Estimates for ideal, clean interfaces

VTc(110) (Pm-3m)/La<sub>2</sub>O<sub>3</sub>(0001) (P-3m1) interface | estimated r2SCAN+rVV10 (remark: this method failed a lab check: work of separation) | work of separation 1.69 J m⁻²